Machine-learning estimates, not calculations

ML-estimated HSE06 gives Va_Hf–In_Hf in monoclinic hafnium dioxide in No. 14 a pairing energy for neutral defects (energy released on pairing) of 0.8 eV.

ML-estimated HSE06 gives F_i–Y_Hf in hafnium zirconate (HfZrO4) in No. 7 (ordered alloy phase) (remark: shallow levels aren't counted) a (0/1-) defect level above the top of the valence band of 1.25 eV.

estimated HSE06 gives Va_Zr–Ca_Zr in m-zirconium oxide a pairing energy for Ca_Zr^{2-} + Va_Zr^{4-} ⇌ (Ca_Zr–Va_Zr)^{6-} (energy released on pairing) of -1.05 eV.

ML-HSE06 predicts that Cl_i–Si_Ga in wurtzite gallium mononitride in No. 186 (remark: shallow levels aren't counted) has a (2+/1+) defect level above the top of the valence band of 1.83 eV.

surrogate HSE06 predicts that Zn_Al–As_Al in theta-aluminium oxide in No. 12 has a pairing energy for As_Al^{1+} + Zn_Al^{1-} ⇌ (As_Al–Zn_Al)^{0} (energy released on pairing) of 0.56 eV.

surrogate HSE06 predicts that Zn on Ga's site next to interstitial K in β-Ga2O3 in C2/m has a pairing energy for EF = Ev + Eg/2 (energy released on pairing) of 0.73 eV.

surrogate HSE06 gives the Cr–vacancy pair moving on the Si sublattice in carborundum (SiC) in No. 216 (3C, singly positive) a migration barrier of 6.29 eV.

surrogate HSE06 predicts that Cu_i–Te_Ge in diamond-cubic germanium in No. 227 has a pairing energy for Te_Ge^{2+} + Cu_i^{1+} + 2 e⁻ ⇌ (Te_Ge–Cu_i)^{1+} (energy released on pairing) of 0.01 eV.

ML-HSE06 gives C_i–Si_Al in wurtzite aluminium nitride in No. 186 a pairing energy for n-type limit, EF = Ec (energy released on pairing) of 1.73 eV.

ML-predicted HSE06 gives Va_As–As_Ga in zinc-blende gallium monoarsenide (remark: shallow levels aren't counted) a (2+/1+) defect level above the top of the valence band of 0.16 eV.

surrogate HSE06 predicts that Sc_Be–Cl_O in wurtzite beryllium monoxide (remark: shallow levels aren't counted) has a (1-/2-) defect level above the top of the valence band of 8.77 eV.

estimated HSE06 predicts that Fe_i–Zn_Si in diamond cubic elemental silicon in No. 227 has a pairing energy for Zn_Si^{0} + Fe_i^{1+} ⇌ (Zn_Si–Fe_i)^{1+} (energy released on pairing) of 1.14 eV.

ML-estimated r2SCAN gives diffusion of interstitial Nb in dicopper oxide (Cu2O) in No. 224 (cuprite, triply positive) a migration barrier of 0.73 eV.

ML-HSE06 gives Bi_Si–B_Ge in zinc-blende SiGe (ordered alloy phase) a pairing energy for B_Ge^{1-} + Bi_Si^{1+} ⇌ (B_Ge–Bi_Si)^{0} (energy released on pairing) of 0.59 eV.

surrogate HSE06 gives In_Ge–F_O in rutile germanium oxide (remark: shallow levels aren't counted) a (1+/0) defect level above the top of the valence band of 0.05 eV.